A fitted model's guesses for known or invented materials (not first-principles results):

- La₂O₃(0001) (A-type sesquioxide type) with a Pd(111) overlayer: ML-r²SCAN+rVV10 with HSE06 band edges electron barrier 2.92 eV
- amorphous Bi9Si13Se30Te48: ML-r²SCAN+rVV10 (remark: a learned potential made the glass) formation energy -0.10 eV/atom
- Co₇₄Ca₂₀Mg₆ glass: ML-r2SCAN meta-GGA (remark: a learned potential made the glass) density 5.67 g/cm³
- interface of Al₀.₄₃₇₅In₀.₅₆₂₅As with Ga₀.₃₁₂₅In₀.₆₈₇₅P (substrate: InP(001)): ML-HSE06+SOC (remark: this method failed a lab check) electron barrier from the first layer into the second -0.06 eV